Machine-learning estimates, not calculations

Calculations on Li on Al's site next to Zn on Al's site in alpha-Al2O3 in R-3c with ML-HSE06 (remark: shallow levels aren't counted) yield a transition level ε(1+/0) measured from the VBM of 0.69 eV.
Calculations on the complex formed by a vacancy on the oxygen sublattice and phosphorus at the gallium position (VO–PGa) in β-gallium oxide with ML-HSE06 (remark: shallow levels aren't counted) yield a transition level ε(2+/0) measured from the VBM of 3.49 eV.
Calculations on As on Si's site next to Cu on Si's site in α-quartz SiO2 in P3221 with surrogate HSE06 (remark: shallow levels aren't counted) yield a transition level ε(1-/2-) measured from the VBM of 4.39 eV.
With ML-HSE06, we obtain for the complex formed by selenium at the carbon position and phosphorus at the silicon position (SeC–PSi) in 4H-silicon carbide (remark: shallow levels aren't counted) a transition level ε(2+/1+) measured from the VBM of 1.45 eV.